Machine-learning estimates, not calculations

compound & symmetry & system & functional & migration barrier [eV] \\
\hline
ZnO (zinc oxide) & P63mc & vacancy-assisted diffusion of substitutional In on Zn sites, wurtzite, charge state -1 & surrogate HSE06 hybrid DFT & 1.24 \\
Ga2O3 (gallium oxide) & C2/m & vacancy-assisted diffusion of substitutional Ni on Ga sites, β-phase, charge state +4 & ML-HSE06 hybrid DFT & 2.91 \\
YOF & R-3m & Hf migration by the interstitial mechanism, rhombohedral, charge 0 & ML-predicted r2SCAN meta-GGA & 1.56 \\
GaP & F-43m & Si migration by the vacancy mechanism, zinc-blende, on P's site, paired with a vacancy of P, charge -2 & ML-predicted r2SCAN meta-GGA & 2.83 \\